Rough figures, taken from calculations and perturbed at random.

Applied to a pair made of a C substitutional on O and a N substitutional on O in alpha-Al₂O₃, approximate hybrid DFT (HSE06) gives the (+1/0) charge transition level above the VBM as about 3.9 eV.
The association energy (Fermi level at the valence band maximum, energy released on pairing) for a pair made of a Cd substitutional on In and a N substitutional on P in zincblende InP (F-43m, no. 216), according to approximate hybrid DFT (HSE06), is 0.4 eV.
Evaluating the association energy (neutral pair from neutral constituents, energy released on pairing) for In on Ga's site next to Sn on Ga's site in beta-Ga2O3 (C2/m) with approximate hybrid DFT (HSE06) gives -0.55 eV.
For MoN on a diamond(001) substrate (remark: this method failed its lab check), approximate r2SCAN with HSE06 band edges gives the p-type Schottky barrier height as about 1.8 eV.
For trigonal Ge₃N₄(10-10)/cubic InAs(110), the valence band offset ΔE_v (positive if lower in InAs) expected from approximate r2SCAN+rVV10 with HSE06 band edges is about -1.2 eV.
As for Bᵢ diffusion in cuprite Cu₂O (Pn-3m, no. 224, 1- charge state) (remark: The program warned of excitonic_instability at the lowest form or on the highest hop, so an electronic state may not be the lowest; The lowest form's or the saddle's largest moves, in the smaller cell and then in HSE06, add up to over 0.8 Å, so HSE06's value is less sure), the three-dimensional migration energy with approximate DFT (r2SCAN) comes out at 1.65 eV.
Note on B on Si's site next to interstitial Cr in diamond cubic Si (Fd-3m): (+1/0) charge transition level above the VBM with approximate DFT (r2SCAN) is 0.1 eV.
